Machine-learning estimates, not calculations

## polar orthorhombic HfO2, B in interstitial configuration, q = -3
ML-HSE06 results
migration energy: 1.44 eV

## 4H-SiC, Re at a C site beside N in place of one C atom
surrogate HSE06 results
binding energy of the complex formed via N_C(+1) + Re_C(-1) → N_C–Re_C(0): 0.82 eV

## wurtzite GaN, Cr atom at an interstitial site next to interstitial Fe
surrogate HSE06 results
binding energy (positive if they attract) (Cr_i(+1) + Fe_i(0) → Cr_i–Fe_i(+1)): 0.78 eV

## alpha-quartz SiO2 in P3221, interstitial Cr beside P at an O site
estimated HSE06 results
binding energy of the neutral pair: 2.96 eV